{"formula": "KBaTeF", "sg": "Ibca", "xc": "ML-r²SCAN", "refractive index anisotropy (Δn)": 0.210}
{"formula": "CaY2Mn2Si4O14", "sg": "C2", "xc": "ML-r2SCAN+U", "F_vib(50 K) [meV atom⁻¹]": 81.6}
{"formula": "Mg6Ir11B5 (magnesium iridium boride)", "sg": "Pmm2", "xc": "ML-r²SCAN", "Young modulus [GPa]": 272}
{"formula": "amorphous As29Sb6S55Se10", "xc": "ML-r2SCAN+rVV10", "remark": "a learned potential made the glass", "mean bond length ⟨d⟩ [angstrom]": 2.322}